Output of a DFT surrogate (not first-principles results).

Sc2Mo3O12 (Pbcn), Zr on Sc's site, in the growth that favours it most
functional: ML-r2SCAN with HSE06 band edges
remark: further charges may be stable
formation energy (EF = Eg/2): -0.8 eV

ordered In0.25Ga0.75Sb (P-43m, no. 215), native gallium interstitial, in the growth that favours it most
functional: ML-r2SCAN with HSE06 band edges
remark: further charges may be stable
formation energy (EF = Eg/2): 1.7 eV

MgSe (magnesium selenide) (Fm-3m, no. 225), lithium interstitial, in the growth that favours it most
functional: ML-r2SCAN with HSE06 band edges
remark: further charges may be stable
formation energy (EF = Eg/2): 0.3 eV

InS4TlZn2 (I-42m, no. 121), sulfur-site nitrogen
functional: an ML model of the study of a defect (r2SCAN, against HSE06's band edges)
remark: further charges may be stable
defect formation energy for a midgap Fermi level, minimized over the allowed atomic chemical potentials: 2.5 eV

cubic pyrochlore scandium pyrogermanate, sodium interstitial
functional: an ML model of the study of a defect (r2SCAN, against HSE06's band edges, with one trapped carrier's self-interaction removed)
remark: further charges may be stable
defect formation energy for a midgap Fermi level, minimized over the allowed atomic chemical potentials: 3.7 eV

Ag2BeSeSiTe3 (Cm, no. 8), tellurium-site vacancy, in the growth that favours it most
functional: ML-r2SCAN+rVV10 with HSE06 band edges
remark: further charges may be stable
formation energy (EF = Eg/2): 1.7 eV

O6Sc2Sr3 (I4/mmm, no. 139), strontium-site lanthanum, in the growth that favours it most
functional: ML-r2SCAN with HSE06 band edges
remark: further charges may be stable
formation energy (EF = Eg/2): -1.7 eV

AcCuOS (P4/nmm, no. 129), actinium-site zinc, in the growth that favours it most
functional: ML-r2SCAN with HSE06 band edges
remark: further charges may be stable
formation energy (EF = Eg/2): 1.0 eV

BeO (P63mc), N on O's site, in the growth that favours it most
functional: ML-r2SCAN with HSE06 band edges
remark: further charges may be stable
formation energy (EF = Eg/2): 0.5 eV

BAsO4 (boron arsenate) (I-4, no. 82), native boron interstitial, in the growth that favours it most
functional: ML-r2SCAN with HSE06 band edges
remark: further charges may be stable
formation energy (EF = Eg/2): 4.7 eV

CrO3 (Ama2), P on Cr's site
functional: an ML model of the study of a defect (r2SCAN+rVV10, against HSE06's band edges)
remark: further charges may be stable
defect formation energy for a midgap Fermi level, minimized over the allowed atomic chemical potentials: 1.7 eV

Ba4In2S5Te2 (P4/mbm, no. 127), barium-site potassium, in the growth that favours it most
functional: ML-r2SCAN+rVV10 with HSE06 band edges
remark: further charges may be stable
formation energy (EF = Eg/2): -0.2 eV

moskvinite KNa2O15Si6Y, hydrogen interstitial, in the growth that favours it most
functional: ML-r2SCAN with HSE06 band edges
remark: further charges may be stable
formation energy (EF = Eg/2): 1.1 eV

InP (indium phosphide) (F-43m, no. 216), indium-site nickel, in the growth that favours it most
functional: ML-r2SCAN+rVV10 with HSE06 band edges
remark: further charges may be stable
formation energy (EF = Eg/2): 1.9 eV

Ag2ZnSiO4 (Pc), Cl on O's site
functional: an ML model of the study of a defect (r2SCAN, against HSE06's band edges)
remark: further charges may be stable
defect formation energy for a midgap Fermi level, minimized over the allowed atomic chemical potentials: 1.8 eV

Cu2ZnSiSe2S2 (C2), V on Cu's site
functional: an ML model of the study of a defect (r2SCAN, against HSE06's band edges)
remark: further charges may be stable
defect formation energy for a midgap Fermi level, minimized over the allowed atomic chemical potentials: 2.3 eV

As4CsPaRa2Rb2 (P-1, no. 2), carbon interstitial
functional: an ML model of the study of a defect (r2SCAN, against HSE06's band edges)
remark: further charges may be stable
defect formation energy for a midgap Fermi level, minimized over the allowed atomic chemical potentials: 3.2 eV

ScAsS3 (Pnma), P on S's site, in the growth that favours it most
functional: ML-r2SCAN+rVV10 with HSE06 band edges
remark: further charges may be stable
formation energy (EF = Eg/2): 1.7 eV

Al4GeO14PuS (C2/m, no. 12), germanium-site arsenic, in the growth that favours it most
functional: ML-r2SCAN with HSE06 band edges
remark: further charges may be stable
formation energy (EF = Eg/2): -0.1 eV

FO3Ra2Y (P-1, no. 2), oxygen-on-fluorine antisite, in the growth that favours it most
functional: ML-r2SCAN with HSE06 band edges
remark: further charges may be stable
formation energy (EF = Eg/2): -0.8 eV

BaHgO2 (P3121, no. 152), oxygen-site vacancy, in the growth that favours it most
functional: ML-r2SCAN with HSE06 band edges
remark: further charges may be stable
formation energy (EF = Eg/2): 0.9 eV

Ag2AuPS4 (I-4, no. 82), sulfur-site vacancy, in the growth that favours it most
functional: ML-r2SCAN with HSE06 band edges
remark: further charges may be stable
formation energy (EF = Eg/2): 1.0 eV

AgVO3·H2O (Pnma), Si on V's site, in the growth that favours it most
functional: ML-r2SCAN+rVV10 with HSE06 band edges
remark: further charges may be stable
formation energy (EF = Eg/2): 1.4 eV

Ba2GaLaS5 (Cmc21, no. 36), barium-on-gallium antisite, in the growth that favours it most
functional: ML-r2SCAN+rVV10 with HSE06 band edges
remark: further charges may be stable
formation energy (EF = Eg/2): 2.0 eV

F2Ge2Ho3LiO8 (C2/c, no. 15), germanium-site silicon, in the growth that favours it most
functional: ML-r2SCAN with HSE06 band edges
remark: further charges may be stable
formation energy (EF = Eg/2): -0.1 eV

Br8CdPb3 (P63mc, no. 186), lead-site bismuth
functional: an ML model of the study of a defect (r2SCAN, against HSE06's band edges, with one trapped carrier's self-interaction removed)
remark: further charges may be stable
defect formation energy for a midgap Fermi level, minimized over the allowed atomic chemical potentials: 0.1 eV

Sr2YTaO6 (P21/c), Ta on Y's site, in the growth that favours it most
functional: ML-r2SCAN with HSE06 band edges
remark: further charges may be stable
formation energy (EF = Eg/2): -2.5 eV

Bi24V2O41 (P222), Mo on V's site
functional: an ML model of the study of a defect (r2SCAN, against HSE06's band edges)
remark: further charges may be stable
defect formation energy for a midgap Fermi level, minimized over the allowed atomic chemical potentials: -0.7 eV

As2HfO16Y6 (C2, no. 5), hafnium-site aluminum, in the growth that favours it most
functional: ML-r2SCAN with HSE06 band edges
remark: further charges may be stable
formation energy (EF = Eg/2): 0.5 eV

Mg3PrRbSe17Si6 (I-4m2, no. 119), magnesium-site lithium, in the growth that favours it most
functional: ML-r2SCAN with HSE06 band edges
remark: further charges may be stable
formation energy (EF = Eg/2): 0.0 eV